# Values estimated by a neural network

We ran ML-r²SCAN+U on MoGaBa2O6 (space group I4/mmm, tetragonal) and found that its hole mass is 4.8 m0.